Neural-network predictions for materials that may not exist:

ML-r²SCAN run on MgGeS2 in I-42d, (110) surface finished: ionization energy = 5.5 eV
ML-HSE06 with spin–orbit coupling run on In0.6875Ga0.3125As/In0.1875Al0.25Ga0.5625As0.3125Sb0.6875 on In0.75Al0.25As(001) (remark: this method failed a lab check) finished: hole barrier from the first layer into the second = -0.4 eV
ML-r²SCAN+rVV10 run on trigonal SrZn2P2 (0001) covered by orthorhombic RuB2 (001) (remark: this method failed a lab check) finished: work of separation = 2.2 J/m²
ML-r²SCAN run on Nb4SiC2 in P63/mmc finished: bulk modulus = 226 GPa
ML-r²SCAN+rVV10 run on Cd (10-10) contact to single-layer PtSe2 finished: unrelaxed work of separation = 0.5 J/m²
ML-r²SCAN run on V3B4Au6C9N12 in R3m, (11-20) surface finished: surface energy = 1.4 J/m2
ML-r²SCAN run on Mn3Ir in I4/mmm finished: energy of formation = -0.3 eV/atom
ML-r²SCAN+rVV10 run on Ga5Se8 in F-43m finished: estimated band gap = 0.0 eV
an ML model of a learned potential run on a-Ga33Si9Se50S8 finished: density = 4.1 g/cm³
ML-r²SCAN+rVV10 run on tetragonal SrO2 (001) covered by rhombohedral Ca2PI (10-14) (remark: this method failed a lab check) finished: work of separation = 0.7 J/m²
ML-r²SCAN run on amorphous Si52Ge34Co14 oxide (remark: a learned potential made the glass) finished: static dielectric constant = 4.9
ML-r²SCAN run on amorphous Sn60S28Ge12 oxide (remark: a learned potential made the glass) finished: static dielectric constant = 10